Surrogate-model predictions for materials that may not exist:

When a (100) slab of Sr3ZnGa6Cu3Ag4 in Pmmm, no. 47 is calculated with an ML model of the study of adsorption in HSE06+D4 (starting from r2SCAN's structures), the adsorption energy of HCOO by HSE06+D4 is -2.92 eV. We ran ML-RPBE on a (01-13) slab of La2GdO3 in P-3m1, no. 164 and found that its adsorption energy of H by RPBE is -0.60 eV. We ran an ML model of the study of adsorption in HSE06+D4 (starting from r2SCAN's structures) on a (100) slab of La2Hf5Ni3Sb4 in I4/mcm, no. 140 and found that its adsorption energy of CO by HSE06+D4 is -2.72 eV. We ran an ML model of the study of adsorption in HSE06 (starting from r2SCAN's structures) on the (001) surface of Pd7Ag in Pmmm and found that its adsorption energy of S by HSE06 is -1.76 eV.